Machine-learning estimates, not calculations

AlN, Si on the Al site paired with interstitial Li / ML-HSE06 / binding energy for (Si<sub>Al</sub>–Li<sub>i</sub>)<sup>••</sup> formed from Si<sub>Al</sub><sup>•</sup> + Li<sub>i</sub><sup>•</sup> (positive if bound) -0.57 eV
HfZrO<sub>4</sub> in No. 7, Ta on the Zr site paired with Y on the Zr site, alloy with ordered site occupancy / surrogate HSE06 / binding energy for (Ta<sub>Zr</sub>–Y<sub>Zr</sub>)′ formed from Ta<sub>Zr</sub><sup>×</sup> + Y<sub>Zr</sub>′ (positive if bound) 0.04 eV
o-HfO<sub>2</sub> in No. 29, Lu on the Hf site paired with W on the Hf site / surrogate HSE06 / binding energy for (Lu<sub>Hf</sub>–W<sub>Hf</sub>)′′′′′′′ formed from Lu<sub>Hf</sub>′ + W<sub>Hf</sub>′′′′′′ (positive if bound) -0.57 eV
α-Al<sub>2</sub>O<sub>3</sub> in No. 167, Ta on the Al site paired with Zn on the Al site / ML-predicted HSE06 / binding energy for neutral pair from neutral constituents (positive if bound) 5.56 eV
3C-SiC, Ge on the Si site paired with Zn on the C site / ML-HSE06 / binding energy for Fermi level at the conduction band minimum (positive if bound) -0.09 eV